Learned estimates of DFT results:

ML-r²SCAN with HSE06 band edges run on CdSeO4 (I4_1/a), Cd self-interstitial (remark: further charges may be stable) finished: (+/0) charge transition level above the VBM = 3.19 eV
ML-r²SCAN+rVV10 with HSE06 band edges run on Sr2AlGeN (P2_1/m), O at the N position (remark: further charges may be stable) finished: (+/0) charge transition level above the VBM = 0.62 eV
ML-DD-RSH-CAM run on CdInPS (R3m), Sn at the In position (remark: further charges may be stable) finished: (+/0) charge transition level above the VBM = 1.79 eV
ML-DFT-HSE06 run on CuCdAlTe3 (Cm), Nb at the Cu position (remark: further charges may be stable) finished: (+/0) charge transition level above the VBM = 0.74 eV
ML-r²SCAN+rVV10 with HSE06 band edges run on RbAlAs2S5 (P1), Rb vacancy (remark: further charges may be stable) finished: (+/0) charge transition level above the VBM = 0.33 eV
ML-r²SCAN with HSE06 band edges run on ZnWO3F2 (Cmcm), vanadium at the Zn position (remark: further charges may be stable) finished: (+/0) charge transition level above the VBM = 4.07 eV
ML-r²SCAN with HSE06 band edges run on SiO2 (P3_221), Sn at the Si position (remark: further charges may be stable) finished: (+/0) charge transition level above the VBM = 1.04 eV
ML-r²SCAN with HSE06 band edges run on YBiAl2O6 (P21/m), interstitial H (remark: further charges may be stable) finished: (+/0) charge transition level above the VBM = 3.49 eV
ML-r²SCAN with HSE06 band edges run on C17H13N (C2/c), interstitial N (remark: further charges may be stable) finished: (+/0) charge transition level above the VBM = 0.69 eV
ML-r²SCAN with HSE06 band edges run on ZnBi2O4 (C2/c), vacant O site (remark: further charges may be stable) finished: (+/0) charge transition level above the VBM = 2.42 eV
ML-r²SCAN+rVV10 with HSE06 band edges run on ScSiSe3 (R-3), Br at the Se position (remark: further charges may be stable) finished: (+/0) charge transition level above the VBM = 1.92 eV
ML-r²SCAN with HSE06 band edges run on CuScO2 (R-3m), Li interstitial (remark: further charges may be stable) finished: (+/0) charge transition level above the VBM = 2.93 eV
ML-r²SCAN with HSE06 band edges run on La3TbO6 (R-3), O self-interstitial (remark: further charges may be stable; 4f levels left out) finished: (+/0) charge transition level above the VBM = 0.66 eV
ML-r²SCAN with HSE06 band edges run on Ba3Sr4O7 (Immm), I on O's site (remark: further charges may be stable) finished: (+/0) charge transition level above the VBM = 3.82 eV
ML-r²SCAN with HSE06 band edges run on ScNbO4 (P-1), vacant Nb site (remark: further charges may be stable) finished: (+/0) charge transition level above the VBM = 1.30 eV
ML-DFT-HSE06 run on KCu4AsTe4 (P2_1), Te self-interstitial (remark: further charges may be stable) finished: (+/0) charge transition level above the VBM = 0.28 eV
ML-DFT-HSE06 run on Bi2Se3 (Pnma), Br at the Se position (remark: further charges may be stable) finished: (+/0) charge transition level above the VBM = 1.51 eV
ML-DD-RSH-CAM run on MgCdSnO4 (Imma), interstitial Sn (remark: further charges may be stable) finished: (+/0) charge transition level above the VBM = 4.59 eV
ML-r²SCAN+rVV10 with HSE06 band edges run on Mg3CdSe4 (P-43m), interstitial Se (remark: further charges may be stable) finished: (+/0) charge transition level above the VBM = 0.55 eV
ML-DD-RSH-CAM run on Al2CO (P-4m2), H interstitial (remark: further charges may be stable) finished: (+/0) charge transition level above the VBM = 1.92 eV
ML-r²SCAN+rVV10 with HSE06 band edges run on CsRb3Te2 (Fm-3m), vacant Te site (remark: further charges may be stable) finished: (+/0) charge transition level above the VBM = 2.19 eV
ML-DFT-HSE06 run on Sr2ZnMoO6 (I4/m), H interstitial (remark: further charges may be stable) finished: (+/0) charge transition level above the VBM = 3.10 eV
ML-DFT-HSE06 run on Ca2AgBiS4 (Fmm2), Y at the Ca position (remark: further charges may be stable) finished: (+/0) charge transition level above the VBM = 1.28 eV
ML-DD-RSH-CAM run on Li2CuF6 (P42/mnm), F vacancy (remark: further charges may be stable) finished: (+/0) charge transition level above the VBM = 2.43 eV
ML-DD-RSH-CAM run on CNAS (Ca3Al3NbSi2O14), Ti at the Al position (remark: further charges may be stable) finished: (+/0) charge transition level above the VBM = 5.45 eV
ML-r²SCAN+rVV10 with HSE06 band edges run on Ag2HgSnTe2Se2 (C2), La on Hg's site (remark: further charges may be stable) finished: (+/0) charge transition level above the VBM = 0.45 eV
ML-DFT-HSE06 run on Li2GaBiF8 (P-3m1), Mg on Li's site (remark: further charges may be stable) finished: (+/0) charge transition level above the VBM = 4.83 eV
ML-r²SCAN with HSE06 band edges run on Na14Zn2O9 (P-3), vacant O site (remark: further charges may be stable) finished: (+/0) charge transition level above the VBM = 2.71 eV
ML-DFT-HSE06 run on Sr2TaN3 (C2/m), W at the Ta position (remark: further charges may be stable) finished: (+/0) charge transition level above the VBM = 1.91 eV
ML-DFT-HSE06 run on Mg2ThO4 (P4_122), O self-interstitial (remark: further charges may be stable) finished: (+/0) charge transition level above the VBM = 0.74 eV
ML-DD-RSH-CAM run on CaBr2·6H2O (P321), H vacancy (remark: further charges may be stable) finished: (+/0) charge transition level above the VBM = 2.12 eV
ML-r²SCAN with HSE06 band edges run on Ca2ThSi8O20 (I422), Y on Ca's site (remark: further charges may be stable) finished: (+/0) charge transition level above the VBM = 6.05 eV